Estimated by a model fitted to DFT

Task: estimate the surrogate HSE06 result for the Y_Al-Be_i pair in w-AlN.
Answer: charge-neutral pair binding energy 0.46 eV

Task: estimate the surrogate HSE06 result for a complex of Br at an O site and a Cu_i interstitial in α-SnO (space group P4/nmm).
Answer: binding energy with pair and constituents neutral -0.15 eV

Q: What does ML-HSE06 give for a Be_Si substitution next to Ga at a Hf site in HfSiO4 (space group I41/amd)?
A: The association energy for Be_Si(0) + Ga_Hf(-1) → Be_Si–Ga_Hf(-1) is 0.75 eV.

Task: estimate the ML-HSE06 result for Mg on the Ga sublattice and a single Re atom replacing In side by side in InGaZnO4 (space group P2/m) (an ordered alloy).
Answer: binding energy of the complex formed via Mg_Ga(-1) + Re_In(+4) → Mg_Ga–Re_In(+3) 1.12 eV

Task: estimate the ML-predicted HSE06 result for a complex of sodium on the lanthanum site and substitutional sodium on the lanthanum sublattice in hexagonal La2O3.
Answer: neutral-state association energy 0.92 eV

Task: estimate the ML-HSE06 result for a single N atom replacing Ge with Cl on the Ge sublattice as its nearest neighbour in diamond-cubic Ge.
Answer: energy released by the reaction Cl_Ge(+2) + N_Ge(0) → Cl_Ge–N_Ge(+2) 2.75 eV

Task: estimate the ML-HSE06 result for the Ca_Sn-N_O complex in rutile SnO2.
Answer: energy lowering upon pairing, Ca_Sn(0) + N_O(+2) → Ca_Sn–N_O(+2) 3.68 eV

Task: estimate the ML-predicted HSE06 result for In on Si's site next to interstitial N in diamond cubic Si (space group Fd-3m).
Answer: equilibrium binding energy at the valence band's top 0.95 eV